Estimated by a model fitted to DFT

Formula  Symmetry  Case  Functional  Remark  Result
gallium nitride  -  complex of a substitutional I impurity at the N site and vanadium at an interstitial site  surrogate DFT-HSE06  shallow levels aren't counted  transition level above valence band (+4/+3) 1.35 eV
monoclinic HfO2  P21/c  vacancy of O next to interstitial Co  surrogate DFT-HSE06  shallow levels aren't counted  transition level above valence band (+3/+2) 3.25 eV
beta-gallium oxide  -  (Coᵢ + Oᵢ) complex  ML-estimated DFT-HSE06  shallow levels aren't counted  transition level above valence band (0/-1) 3.33 eV
low quartz (silica)  -  (As_Si + Kᵢ) complex  ML-estimated DFT-HSE06  shallow levels aren't counted  transition level above valence band (0/-2) 7.1 eV
α-quartz germanium dioxide  P3₁21, trigonal  (Al_Ge + W_Ge) complex  surrogate DFT-HSE06  shallow levels aren't counted  transition level above valence band (+2/+1) 0.13 eV
gallium arsenide  -  (Feᵢ + Oᵢ) complex  ML-DFT-HSE06  shallow levels aren't counted  transition level above valence band (+1/0) 0.75 eV